{"formula": "Sm2AgF7", "sg": "P4/nmm", "xc": "ML-HSE06", "high-frequency dielectric constant": 2.4}
{"formula": "amorphous SiO2/HfO2 stack with an oxide layer whose cations are 50% tin and 50% vanadium", "xc": "ML-r2SCAN", "remark": "a learned potential made the glass; this method failed a lab check; the HfO2 is largely crystalline", "gate threshold voltage shift [V]": -0.14}
{"formula": "film of K(110) on B-ended MgB2(0001) (aluminium diboride type)", "xc": "ML-r²SCAN+rVV10", "remark": "this method failed a lab check", "work of separation [J/m2]": 1.8}
{"formula": "La2SO4", "sg": "Cmce", "xc": "ML-r²SCAN+U+rVV10", "estimated bandgap energy [eV]": 2.4}
{"formula": "Sr2Ho10Ga9Rh2", "sg": "P-3m1", "xc": "ML-r²SCAN, quasi-harmonic to first order", "mean linear thermal expansion coefficient at 300 K from r2SCAN [10⁻⁶/K]": 13}
{"formula": "NiVSbO6", "sg": "P-31c", "xc": "ML-r2SCAN", "me* [m₀]": 1.7}
{"formula": "MoSeS", "sg": "P-3m1", "case": "Sb-for-Se substitution", "xc": "ML-r²SCAN+rVV10 with HSE06 band edges", "remark": "further charges may be stable", "(-/0) acceptor level above the valence band [eV]": 0.1}
{"formula": "CoGeS", "sg": "Pbca", "xc": "ML-r²SCAN and r²SCAN+rVV10", "high-frequency dielectric constant": 23}